Estimates, from a fitted model

For each compound: ML-estimated band gap [electronvolts]; ML-estimated volume per atom [Å³/atom]; ML-estimated highest optical phonon frequency [cm^-1]; ML-estimated formation enthalpy [eV per atom]
CdInSbSe: 0.63 31 194 -0.39
CuGa0.95Sn0.05S2: 2.4 18.9 371 -0.73
Ba3V1.8P0.2O8: 3.5 16.4 968 -3.07
Eu0.9Sr0.1Te: 2.0 36 130 -1.94
CuGaHgO3: 1.9 13.2 721 -1.20
CHfN2: 2.9 12.4 1770 -0.97
CrLi0.75Na0.25O2: 3.1 9.1 615 -2.37
LiNiAlO3: 3.9 8.7 681 -2.45